Approximate values from a learned model for possibly hypothetical materials (not calculations):

compound & symmetry & case & functional & remark & result \\
\hline
CdAsP & #33 & fluorine at an interstitial site & an ML model of the study of a defect (r²SCAN, against HSE06's band edges) & further charges may be stable & defect's formation energy in mid-gap, under the growth that favours it 0.86 eV \\
ScAu$_2$ & #139 & - & ML-DFT (r2SCAN) & - & energy of formation -0.86 eV per atom \\
TiNb12Ga3 & Pmmm & - & ML-DFT (r2SCAN) & - & bulk modulus 169 GPa \\
In$_{0.5625}$Ga$_{0.4375}$As/Al$_{0.4375}$Ga$_{0.5625}$Sb heterojunction on GaSb(001) & - & - & ML-HSE06 with spin–orbit coupling & this method failed a lab check & hole barrier from the first layer into the second -0.24 eV \\
Pt (001) on a Ca-ended CaZrO$_3$ (010) substrate & - & - & ML-r²SCAN+rVV10 with HSE06 band edges & - & electron barrier 2.54 eV \\
β-Ga$_2$O$_3$ ($\bar{2}$01) contacted by Sc$_5$Si$_3$ & - & - & ML-r²SCAN with HSE06 band edges & this method failed a lab check & electron barrier -0.27 eV \\
cubic Rb$_2$Se (110) on top of cubic InP (111)B & - & - & ML-r²SCAN+rVV10 with HSE06 band edges & - & valence offset (film less substrate) -0.54 eV \\
CaAu$_2$GeS$_4$ & #23 & - & ML-DFT (r2SCAN) & - & energy of formation -0.74 eV per atom \\
amorphous hafnium lutetium tellurium oxynitride (Lu/(Hf+Lu+Te) = 0.15, Te/(Hf+Lu+Te) = 0.08, N/(N+O) = 0.5) & - & - & ML-r²SCAN+rVV10 & a learned potential made the glass & Young's modulus 148 GPa \\
Zr$_2$TeSe$_2$ & #194 & - & ML-rev-vdW-DF2 & - & predicted band gap 0.00 eV \\
Au (001) on a MgF$_2$ (101) substrate & - & - & ML-r²SCAN+rVV10 & this method failed a lab check & work of separation 0.45 J/m² \\
NbBPb$_5$C$_5$ & #25 & - & ML-DFT (r2SCAN) & - & plasma frequency 4.10 eV \\